B$_{3}$As$_{2}$P(010) surface (space group Imm2, orthorhombic) | ML-r²SCAN | adsorption energy of NH$_{2}$ calculated with the r²SCAN functional -0.5 eV